Output of a DFT surrogate for real and hypothetical materials (not first-principles results):

[an ML model of a dielectric-dependent hybrid+SOC] PbZrO₃/LaScO₃ heterojunction grown on LaScO₃(001) (remark: this method failed a lab check): conduction band discontinuity ΔEc (positive if higher in LaScO₃) = 2.0 eV
[ML-DFT-r2SCAN] triclinic Al₂LaO₆Sc (space group P1̄): G-modulus = 73 GPa
[ML-r2SCAN with HSE06 band edges] Mo/AlGaN₂(0001) metal-semiconductor junction (remark: this method failed a lab check): electron injection barrier = 1.6 eV
[ML-DFT-r2SCAN] C3H9N3O2 (space group Pca21): effective mass of holes = 7 m_0
[ML-r2SCAN+rVV10] Tl(0001) on LaInO3(100) (orthorhombic perovskite structure) (remark: this method failed a lab check): ideal work of separation = 0.7 J/m^2
[ML-RPBE] (100) monoclinic BaCuFeO₃ surface (space group Pc): RPBE adsorption energy of H = -0.2 eV
[ML-r2SCAN+rVV10 with HSE06 band edges] LaMg₃(110)/Bi₂O₃(101̄) stack (remark: this method failed a lab check): electron injection barrier = 0.7 eV
[ML-r2SCAN+rVV10] SbTeS glass (atomic ratio Sb:Te:S = 38:39:23) (remark: a learned potential made the glass): elastic modulus = 21 GPa
[ML-DFT-r2SCAN] (100) orthorhombic CaOsPa surface (space group Pnma): surface energy = 1.0 J/m^2
[ML-r2SCAN with hybrid band edges] film of amorphous Ga₀.₉Sc₀.₁O₁.₅ on 4H-SiC (remark: a learned potential made the glass; this method failed a lab check): electron barrier height = -0.8 eV
[ML-DFT-r2SCAN] trigonal Ga₃₅GeN₃₆ (space group P3m1), neutral nitrogen monovacancy (VN), μ_N at the N-rich limit: E_form = 1.4 eV
[ML-r2SCAN+rVV10] Na₂PtO₂(010)/MgAs₄(100) interface (remark: this method failed a lab check): ideal work of separation = 0.8 J/m^2
[ML-DFT-r2SCAN] a-SiO₂/(La,Rb)Ox/a-HfO₂ (La:Rb = 75:25 in the interlayer) (remark: a learned potential made the glass; this method failed a lab check; the HfO2 is largely crystalline): threshold voltage shift = -1.02 V
[ML-RPBE] (110) tetragonal samarium orthovanadate surface (space group I4₁/a): RPBE adsorption energy of S = 1.0 eV
[ML-DFT-r2SCAN] P in Cu at 650 K: free energy of grain boundary segregation = -0.9 eV
[ML-DFT-r2SCAN] orthorhombic Ir₆Pt₆VZr₃ (space group Cmmm): formation energy per atom = -0.8 eV atom⁻¹